formula & theory & shortest interatomic distance across the interface [Å] \\
\hline
Amm2 BaTiO3(010) on P63/mmc SrIn2P2(0001), fit 2 & ML-r2SCAN+rVV10 & 2.16 \\
R-3m Bi(0001) on Pm-3m AuZn(100) & ML-r2SCAN+rVV10 & 2.78 \\
Fe3Al (100) (Fm-3m) on a ZnIn2Te4 (001) (I-4) substrate, fit 2 & ML-r2SCAN+rVV10 & 2.54 \\
Co2Si (001) (Pnma) on a C (110) (Fd-3m) substrate, fit 3 & ML-r2SCAN+rVV10 & 1.86 \\
MgF2 (100) (P42/mnm) on a Cu3VSe4 (100) (P-43m) substrate & ML-r2SCAN+rVV10 & 2.05 \\
Ru2Si (001) (Pnma) on a CaZn2P2 (0001) (P-3m1) substrate & ML-r2SCAN+rVV10 & 2.36 \\
Pm-3m YbHg(100) on P63/mmc Nb2AlC(0001) & ML-r2SCAN+rVV10 & 2.91 \\
KLaO2 (10-14) (R-3m) on a BaHI (001) (P4/nmm) substrate & ML-r2SCAN+rVV10 & 3.43 \\
Mg2Si (111) (Fm-3m) on a Mg2SiO4 (100) (Pnma) substrate & ML-r2SCAN+rVV10 & 2.08 \\
IrO2 (100) (P42/mnm) on a ZrGeO4 (112) (I41/a) substrate & ML-r2SCAN+rVV10 & 1.89 \\
BaZrO3 (100) (Pm-3m) on a KNiF3 (110) (Pm-3m) substrate & ML-r2SCAN+rVV10 & 2.06 \\
P21/m Zn3Mo2O9(10-2) on P63/mmc MoSe2(0001) & ML-r2SCAN+rVV10 & 2.86 \\
TiN (100) (Fm-3m) on a La2O2Se (0001) (P-3m1) substrate, fit 3 & ML-r2SCAN+rVV10 & 2.03 \\
Sr3Sn2O7 (100) (Cmcm) on a CuInSe2 (103) (I-42d) substrate & ML-r2SCAN+rVV10 & 2.07 \\
Mg (0001) (P63/mmc) on a Hf3AlN (001) (Cmcm) substrate & ML-r2SCAN+rVV10 & 2.69 \\
Pm-3m Pd3Sn(100) on Pnnm RuP2(101) & ML-r2SCAN+rVV10 & 2.30 \\